# Predictions of a model fitted to DFT for known or invented materials (not simulated directly)

* sodium selenide (Fm-3m, No. 225), Va_{Se}: ML-DD-RSH-CAM (remark: further charges may be stable) (+1/0) thermodynamic transition level above the valence band edge 3.16 eV
* (100) C7H6BNO2 surface (P21/c, No. 14): ML-r²SCAN surface formation energy 0.06 J/m²
* CaFe2(SeO3)4 (P21/m, No. 11), at T = 300 K: ML-r²SCAN+U isotopically pure κph 2.67 W/(m·K)
* Rb2KAgO2 (Pnnm, No. 58): ML-r²SCAN+rVV10 electron band mass 0.78 m_0
* strontium molybdate (I41/a, No. 88): ML-HSE estimated bandgap energy 5.29 eV
* Mg6Se5S (C2/m, No. 12), Ni_{Mg}: ML-r²SCAN with HSE06 band edges (remark: further charges may be stable) acceptor ionization energy (0/-1) 2.13 eV
* CuZn(110)/W5Si3(101) (W5Si3 type) interface: ML-r²SCAN+rVV10 (remark: this method failed a lab check) W_sep 3.24 J/m²
* NbReAs (Pnma, No. 62): ML-r²SCAN (remark: without LO-TO splitting) highest-frequency Γ mode without LO–TO splitting 285 cm-1